Properties predicted by machine learning for possibly hypothetical materials.

According to ML-DFT (r2SCAN), Si34.54Y2.25Ta0.75O38.73N23.74 glass (remark: a learned potential made the glass) has a predicted bandgap energy with band tails included of 3.2 eV.

According to ML-DFT (r2SCAN), amorphous As62Ti38 oxynitride with 29% N (remark: a learned potential made the glass) has a predicted bandgap energy with band tails included of 2.0 eV.